Machine-learning estimates, not calculations

Compound  Case  Method  Binding energy for neutral pair from neutral constituents (positive = bound) [eV]
4H-carborundum  complex of a carbon-on-silicon antisite defect and a cobalt interstitial  ML-predicted HSE06  1.37